Surrogate-model predictions

ML-predicted HSE06 gives a nearest-neighbor pair of a Be_i interstitial and Pt at a Si site in 3C-SiC (space group F-43m) a binding energy with the Fermi level at the conduction band's bottom of 2.8 eV.

surrogate r2SCAN gives diffusing Fe interstitials [+2] in polar orthorhombic HfO2 a migration barrier of 2.73 eV.